## CoPt4Sn (space group C2/m)
ML-r²SCAN results
predicted band gap: 0.00 eV

## Sr5BeGa2SnP8 (space group Pbam), temperature: 300
ML-r²SCAN results
mean lattice thermal conductivity with one isotope of each element at 300 K by the Boltzmann equation in r2SCAN: 3.4 W/(m K)

## BaLa8CoSi6O26 (space group P1)
ML-r2SCAN+U results
predicted band gap: 3.86 eV

## amorphous Sb82Sr12Ta6 oxynitride with 7% N
ML-r²SCAN results
remark: a learned potential made the glass
predicted gap with tail states: 2.42 eV

## InP–In0.9375Al0.0625As0.9375Sb0.0625 heterointerface (substrate: InAs(001))
ML-HSE06 with spin–orbit coupling results
remark: this method failed a lab check
electron barrier from the first layer into the second: -0.39 eV

## BaRh2Si4S6 (space group P1)
ML-r²SCAN results
remark: without LO-TO splitting
top optical phonon: 560 cm-1

## ScMgIr2 (space group P4/mmm)
ML-r²SCAN results
energy of formation: -0.76 eV/atom

## K0.5Na0.5TaO3/Ba0.5Ca0.5TiO3 on KNbO3(001)
an ML model of a dielectric-dependent hybrid with spin–orbit coupling results
remark: this method failed a lab check
electron barrier from the first layer into the second: -0.20 eV

## NiZrWN4 (space group Cmcm), (001) surface
ML-r²SCAN results
ionization energy: 5.43 eV

## Ta2O5-CaO-TeO2 glass (32.1 mol% CaO and 21.9 mol% TeO2, balance Ta2O5)
ML-r2SCAN+rVV10 results
remark: a learned potential made the glass
formation energy: -2.85 eV/atom

## β-AlInxGa1−xO3 (x = 0.5)–β-(InxGa1−x)2O3 (x = 0.125) heterointerface (substrate: β-Al2Se3(010))
an ML model of a dielectric-dependent hybrid with spin–orbit coupling results
remark: this method failed a lab check
electron barrier from the first layer into the second: -0.29 eV

## BaPrAlTiO6 (space group P21/m)
ML-r²SCAN results
remark: without LO-TO splitting
top optical phonon: 790 cm-1

## BaSr6Ca2 (space group C2/m), neutral vacant Ca site (VCa), μ_Ca at the Ca-rich limit
ML-r²SCAN results
defect formation energy: 0.78 eV

## Ta4GaGe (space group P4/mcc), neutral vacant Ga site (VGa), μ_Ga at the Ga-rich limit
ML-r²SCAN results
defect formation energy: 2.88 eV

## Ti(0001) on SrO-ended SrTiO3(001) (cubic perovskite structure)
ML-r2SCAN+rVV10 with HSE06 band edges results
electron barrier: 0.01 eV

## In4SbI3 (221) (space group Pm-3m)
ML-r2SCAN+rVV10 results
surface energy: 0.30 J/m2

## 1L-MoTe2 channel with an a-Lu0.8Si0.2O1.6 dielectric
ML-r2SCAN with hybrid band edges results
remark: a learned potential made the glass; this method failed a lab check
electron barrier: 2.52 eV

## Sr6V9O2S22 (space group P-1)
ML-r²SCAN results
static permittivity: 16.6

## amorphous Al78As22 oxide
an ML model of a learned potential results
density: 3.23 g/cm³

## WB on Si(111), with segregated O
ML-r2SCAN with HSE06 band edges results
remark: this method failed a lab check
electron barrier: 0.56 eV

## Sc2AlC (space group P63/mmc), Al and Sc on each other's sites, charge: 0
ML-r²SCAN results
energy to exchange two nearby atoms: 2.24 eV

## MnCo2P2 (space group I4/mmm)
ML-r2SCAN+rVV10 results
predicted band gap: 0.00 eV

## CaHf3Zn3Br2N8 (space group Pna2_1)
ML-r²SCAN results
shear modulus: 37.4 GPa

## Ga3VO6 (space group R-3m)
ML-r2SCAN+U results
remark: without LO-TO splitting
top optical phonon: 761 cm-1

## Sr4ScTi9MnO16 (space group Cm)
ML-r2SCAN+U results
mean electron mass: 2.24 m_e

## CaAl2Si2O8 (space group P-1), Cl atom occupying an O lattice site (ClO), optimal growth conditions for forming the defect
ML-r2SCAN with HSE06 band edges results
remark: further charges may be stable
formation energy with Fermi level in mid gap: 1.36 eV

## Bi4Cu3V2O14 (space group P-1)
ML-r2SCAN+U results
bulk modulus: 58 GPa

## C37H28O4 (space group I-4)
ML-r2SCAN+rVV10 results
mean electron mass: 8.8 m_e

## MgZr11Sb5 (space group P2/m)
ML-r²SCAN results
shear modulus: 51 GPa

## C36H38 (110) (space group P-1)
ML-RPBE results
adsorption energy of H by RPBE: 0.57 eV

## diamond(110)/RhIn interface
ML-r2SCAN with HSE06 band edges results
remark: this method failed a lab check
electron barrier: 4.13 eV

## amorphous Ga51Sr38Al11 oxynitride with 30% N
ML-HSE06 results
remark: a learned potential made the glass
predicted gap with tail states: 3.18 eV